## KGa<sub>2</sub>VO<sub>6</sub> [C2/c], 300 K
ML-r2SCAN results
isotopically pure κ<sub>ph</sub>: 1.41 W m-1 K-1

## RuOs<sub>3</sub>Ge<sub>4</sub> [C2], temperature: 300
ML-r2SCAN+rVV10 results
κ<sub>L</sub> (avg., isotopically pure, 300 K, r2SCAN-BTE): 5.1 W m-1 K-1

## CdMnGeO<sub>4</sub> [Pnma], 300 K
ML-r2SCAN+U results
isotopically pure κ<sub>ph</sub>: 4.0 W m-1 K-1

## Li<sub>4</sub>CdGa<sub>12</sub>Sb<sub>6</sub>P<sub>4</sub> [I-43m], temperature: 300
ML-r2SCAN results
κ<sub>L</sub> (avg., isotopically pure, 300 K, r2SCAN-BTE): 3.5 W m-1 K-1

## SnCF<sub>8</sub> [Amm2], 300 K
ML-r2SCAN+rVV10 results
isotopically pure κ<sub>ph</sub>: 1.00 W m-1 K-1

## RaSr<sub>2</sub>Sn<sub>3</sub>Te<sub>3</sub>O<sub>18</sub> [P312], temperature: 300
ML-r2SCAN results
κ<sub>L</sub> (avg., isotopically pure, 300 K, r2SCAN-BTE): 5.2 W m-1 K-1

## LiTaCr<sub>2</sub>Au<sub>2</sub>Se<sub>6</sub> [P6<sub>3</sub>/mmc]
ML-r2SCAN results
κ<sub>L</sub> (avg., isotopically pure, 300 K, r2SCAN-BTE): 2.33 W m-1 K-1

## BSbO<sub>4</sub> [I-4], 300 K
ML-r2SCAN results
isotopically pure κ<sub>ph</sub>: 14.2 W m-1 K-1

## RbTmSe2 [R-3m], at 300 K
ML-r2SCAN+rVV10 results
isotopically pure κ<sub>ph</sub>: 3.8 W m-1 K-1

## SiSe<sub>3</sub> [P1], 300 K
ML-r2SCAN+rVV10 results
isotopically pure κ<sub>ph</sub>: 1.75 W m-1 K-1

## Y<sub>3</sub>Ti<sub>2</sub>Sn<sub>3</sub>P<sub>15</sub>O<sub>52</sub> [C2/m], 300 K
ML-r2SCAN results
isotopically pure κ<sub>ph</sub>: 1.81 W m-1 K-1

## BaSr2Ca3AsP3 [P1], at 300 K
ML-r2SCAN+rVV10 results
isotopically pure κ<sub>ph</sub>: 1.55 W m-1 K-1